ML estimates for known or invented materials (not first-principles results):

| compound | symmetry | case | functional | remark | result |
|---|---|---|---|---|---|
| melt-quenched amorphous (La₂O₃)₀.₆₃₉(SiO₂)₀.₃₆₁ | - | - | ML-r2SCAN+rVV10 | a learned potential made the glass | density 5.68 g/cm³ |
| orthorhombic Dy₅Si₂S₂ | Cmce, no. 64 | Dy vacancy (V_Dy) diffusion, path: the easiest | ML-r2SCAN on a learned potential's paths | - | migration barrier 1.40 eV |
| orthorhombic Mg₂V₂NiP₄PtO₁₈ | Pnma, no. 62 | - | ML-r2SCAN+U | - | shear modulus 58 GPa |
| tetragonal Ga₁₄Ta₇Ge₉ | I4mm, no. 107 | (100) facet | ML-DFT (r2SCAN) | - | surface energy 1.25 J/m² |
| monoclinic Y₃AsSe₃ | C2/m, no. 12 | - | ML-DFT (r2SCAN) | - | static permittivity 20.2 |
| trigonal SnC | P3m1, no. 156 | - | ML-r2SCANh | - | electronic permittivity 8.2 |
| trigonal Ga₂Ru₃Cr | P3̄m1, no. 164 | - | ML-DFT (r2SCAN) | - | plasma frequency 3.44 eV |
| AgAuF6 | P312 | - | ML-DFT (r2SCAN) | - | hole mass 1.13 m_e |